These calculated values have been blurred a little, so none is exact

compound  space group  system  theory  remark  result
polar orthorhombic HfO2  -  1NN complex of a single O vacancy with the V_O defect  approximate HSE06  -  binding energy (Fermi level at the host's own trapped hole's level) 0.21 eV
monoclinic ZrO2  -  complex of Ge at a Zr site and a vacant O site  approximate HSE06  -  binding energy for Ge_Zr(-2) + v_O(+1) → Ge_Zr–v_O(-1) 1.64 eV
4H-SiC  -  vacant Si site beside a Ti_Si substitution  approximate HSE06  Ti_Si–v_Si(-4) may not be converged; Ti_Si–v_Si can rearrange into a lower defect; v_Si can rearrange into a lower defect  stabilization energy of the pair in Ti_Si(-1) + v_Si(-3) → Ti_Si–v_Si(-4) 0.59 eV
HfZrO4  Pc  complex of a Ga atom occupying a Hf site and a Sc_Hf substitution, an ordered alloy  approximate HSE06  the host may rearrange around Ga_Hf–Sc_Hf(0)  binding energy (positive if they attract) (Ga_Hf(0) + Sc_Hf(0) → Ga_Hf–Sc_Hf(0)) 0.82 eV